Estimates, from a fitted model

# ML-estimated Debye temperature Θ_D [kelvin]; ML-estimated ΔH_f [eV/atom]
Cs2Cu3O4 = 227 -1.10
FFe2P = 432 -1.11
Hf3NaO10PPb = 396 -3.06
Ni2SiZr = 403 -0.78
C2GeW5 = 380 -0.02
AgRbTe3Zr (No. 62) = 147 -0.91
BiPdSc = 252 -0.93
Gd9Ga4 = 210 -0.52